Estimates, from a fitted model

# ML-estimated energy gap [eV]
Cs2CuI4: 2.09
TbCu3S3: 1.64
Cu0.5525Mg0.0975Ga0.61Ge0.38O2: 2.89
Si0.92Ti0.08As: 1.21
CsNa0.97H0.03S: 3.30
F-43m Al0.68In0.32As0.23P0.77: 2.24
Cd0.05Al0.95Sb0.97Se0.03: 1.62
Bi3.9Nd0.1Ti3O12: 3.55
NaIn0.99Ca0.01O2 (R-3m, No. 166): 3.92
BeZn2CdS4: 3.52
In3LuSe6: 1.35
Pb0.68Nb0.32Te0.5Se0.35S0.15: 0.47
AgAsGeSe3: 1.61
GaB0.15N0.85: 2.93
SrCd3Ru4O12: 0.27
NSe3: 1.91